Machine-learning estimates, not calculations

Cmcm LaRh(001) on P-3m1 HfSe2(0001)
functional: ML-predicted r²SCAN+rVV10
remark: this method failed a lab check: work of separation
work of separation: 1.09 J/m²

Ir(111) on ZrN(001) (rock salt structure)
functional: ML-predicted r²SCAN+rVV10
remark: this method has passed no lab check, and failed one on pairs that react
work of separation: 3.76 J/m²

monoclinic ZrSe$_{3}$(001)/cubic SrTiO$_{3}$(100) stack
functional: ML-predicted r²SCAN+rVV10
work of separation: 0.46 J/m²

R-3m CuFeO2(01-12) on I-42m Cu2HgSiTe4(001)
functional: ML-predicted r²SCAN+rVV10
work of separation: 0.7 J/m²

cubic RuAl(110)/cubic PbF$_{2}$(111) stack
functional: ML-predicted r²SCAN+rVV10
remark: this method failed a lab check: work of separation
work of separation: 0.88 J/m²

B35 CoSn(10$\bar{1}$0)/tetragonal MnPd(001) stack
functional: ML-predicted r²SCAN+rVV10
work of separation: 3.55 J/m²

MgCu2-type ZrW$_{2}$(100)/tetragonal Mo$_{2}$N(001) stack
functional: ML-predicted r²SCAN+rVV10
work of separation: 4 J/m²

rhombohedral Sr$_{2}$NI(0001)/cubic BaSnO$_{3}$(100) stack
functional: ML-predicted r²SCAN+rVV10
work of separation: 0.24 J/m²